Machine-learning estimates, not calculations

With surrogate r²SCAN+rVV10, we obtain for P63/mmc Re(10-10) on Pm-3m CsPbF3(110) (remark: this method failed a lab check: work of separation) a work of separation (WoS) of 0.82 J m-2.

With surrogate r²SCAN+rVV10, we obtain for the NbPd3(101)/TaB(010) interface a work of separation (WoS) of 5.43 J m-2.

Calculations on the VP(10-10)/Ni2In3(01-11) interface with surrogate r²SCAN+rVV10 yield a work of separation (WoS) of 1.94 J m-2.

Calculations on Hf(0001) on TiSi(001) (FeB structure) with surrogate r²SCAN+rVV10 (remark: this method has passed no lab check, and failed one on pairs that react) yield an interfacial cleavage energy of 3.4 J m-2.